Predictions of a model fitted to DFT for possibly hypothetical materials (not simulated directly):

Compound; Space group; Functional; Remark; Result
trigonal Mg3 O14 P2 Pb3 W1; P321; ML-r²SCANh; -; static dielectric constant 20
monoclinic Cl6 F2 Mn1; Pc; ML-r²SCAN+rVV10; -; plasma frequency ωp 1.4 eV
GaP₀.₈₇₅As₀.₁₂₅/In₀.₂₅Al₀.₇₅As₀.₇₅P₀.₂₅, (001) orientation, at the in-plane lattice constant of Si₀.₃₇₅Ge₀.₆₂₅; -; ML-HSE06 + spin-orbit coupling; this method failed a lab check; band offset CBM(In₀.₂₅Al₀.₇₅As₀.₇₅P₀.₂₅) − CBM(GaAs₀.₁₂₅P₀.₈₇₅) 0.0 eV
Si₃Ge/a-Ta₀.₉Si₀.₁O₂.₄₅ interface; -; ML-r²SCAN with hybrid band edges; "a learned potential made the glass; this method failed a lab check"; electron tunneling barrier 0.8 eV